amorphous In52Sn27W11Bi10 oxide by ML-r2SCAN+rVV10 (remark: a learned potential made the glass) => density ρ 7.0 g/cm^3